formula, method, interface energy per unit area [J m-2]
Zr5Ge3 contact on AlGaAs2(001), ML-r2SCAN, 0.23
Ag3Sb on AlN(000-1), ML-r2SCAN, 1.85
Fe2B contact on AlN(0001), ML-r2SCAN, 3.77
Nb2AlC contact on ZnS(001), ML-r2SCAN, -0.03
Ca2N contact on N-terminated diamond(110), ML-r2SCAN, 4.27
Ti3Pt5 contact on N-terminated diamond(001), ML-r2SCAN, 2.75
ScH2 on Cd2SeTe(001), ML-r2SCAN, -0.47
BaSi contact on ZnTe(001), ML-r2SCAN, -1.35